Approximate values: calculated results with some random noise added.

Evaluating the energy change on moving the impurity from the main interface site to the Ge site in the bulk of Si₀.₅Ge₀.₅ for nitrogen substituted for germanium or silicon at the interface of Si₀.₅Ge₀.₅ grown on Si(110) (1.19×10¹⁴ per cm²) (remark: another sort of site lies lower; the alloy is an ordered stand-in) with approximate DFT-HSE06 gives about -0.04 eV.
If you need the energy change on moving the impurity from the main interface site to the Ga site in the bulk of In₀.₅Ga₀.₅As for B substituting for Al, Ga or In at the In₀.₅Al₀.₅As/In₀.₅Ga₀.₅As(001) interface (1.44×10¹⁴ per cm²), approximate DFT-HSE06 gives about 0.0 eV.
Note on interstitial F at the In₀.₂₅Ga₀.₇₅N/GaN(0001) interface (0.95×10¹⁴ per cm²): interface segregation energy with respect to a bulk-like site in GaN with approximate DFT-r2SCAN is about -0.6 eV.
[approximate HSE06+SOC] The segregation energy with respect to a bulk site for a-Ti₀.₅₀(Si,Ge)0.50/Si₀.₅Ge₀.₅ (contact sample 11, dopant: As on Ge, plane 2, site 3, NN: 1 Ge, 3 Si) is about -0.91 eV.
Approximate HSE06 (VASP, unrelaxed, k points: 2) segregation energy with respect to a bulk site for the Ge-site Ga impurity in the a-Ti₀.₅₀(Si,Ge)0.50 contact layer on Si₀.₅Ge₀.₅ (sample 3, site 13, coordination shell: 8 Ti, 1 Si): -0.12 eV.
In this work, the hole injection barrier for a Ta₂C/InAlAs₂(001) Schottky contact (remark: this method failed its lab check) at the approximate r²SCAN with HSE06 band edges level is 1.3 eV.
Using approximate DFT-r2SCAN, we find that the lowest energy found at a separation of 3.85 Å relative to the nearest-neighbor pair (charge state -2) for the In_{Si}–Al_{Si} complex in diamond cubic Si is -0.26 eV.
Within approximate HSE06 (Ansatz, on a learned potential's structure, coarse mesh), the segregation energy normalised per defect for a (112̄1) Ru GB with S solute in interstitial void 1 comes to -1.3 eV.
System: Li_i at the Si₀.₇₅Ge₀.₂₅/Si(001) heterointerface (1.69×10¹⁴ per cm²) (remark: the alloy is an ordered stand-in); functional: approximate DFT-HSE06; energy of the interstitial configuration at the interface, measured from the primary interface site: about 0.04 eV.
Result for the O_{N}–As_{N} complex in wurtzite GaN, approximate DFT-r2SCAN level, lowest energy found at a separation of 4.5 Å relative to the nearest-neighbor pair (charge state +1): -0.04 eV.
Checked the approximate r²SCAN+rVV10 with HSE06 band edges electron barrier from PbTe into InPO₄ for the InPO₄(011)/PbTe(100) interface and got 0.69 eV.
Method: approximate DFT-HSE06; property: pair binding energy for p-type limit, E_F = E_v (energy cost of separating the pair); structure: Au on Si's site next to interstitial Li in diamond cubic Si (Fd-3m); value: about -0.16 eV.
We consider a vacancy of Hf next to a vacancy of O in monoclinic HfO2 (P21/c) (remark: v_Hf–v_O(-4) may not be converged; v_Hf–v_O(-5) may not be converged; at or just beyond a band edge in HSE06), for which the approximate DFT-r2SCAN (5−/4−) charge transition level above the VBM is 4.6 eV.
Based on approximate DFT-r2SCAN, the pair binding energy for Li_{Ga}⁰ + Li_{Ga}⁰ ⇌ (Li_{Ga}-Li_{Ga})⁰ (energy cost of separating the pair) for the Li_{Ga}–Li_{Ga} complex in wurtzite GaN (remark: the host may rearrange around Li_Ga–Li_Ga(0)) is estimated at about 0.9 eV.
For a system consisting of Y3Si5 on Si(110), with segregated Ga (remark: this method failed its lab check), the approximate r²SCAN with HSE06 band edges hole injection barrier is about 0.43 eV.
The value we adopt for the approximate r²SCAN+rVV10 separation work of ThGe(100) on top of ferroelectric orthorhombic HfO₂(100) (remark: this method failed a lab check: work of separation) is about 1.76 J m⁻².
